Machine-learning estimates for possibly hypothetical materials (not simulated directly):

* TiAl(101) on Nb2O5(111) (B-type pentoxide structure): ML-r2SCAN+rVV10 with HSE06 band edges electron Schottky barrier 0.26 eV
* NbN(100)/single-layer BiOCl junction: ML-r2SCAN+rVV10 with HSE06 band edges (remark: this method failed a lab check) electron Schottky barrier -0.64 eV